Estimated by a model fitted to DFT

Task: estimate the surrogate HSE06 result for Sr substituting for Hf in the first coordination shell of the Mo_Hf substitutional defect in polar orthorhombic HfO2 (remark: shallow levels aren't counted).
Answer: position of the -3/-4 level above the VBM 5.46 eV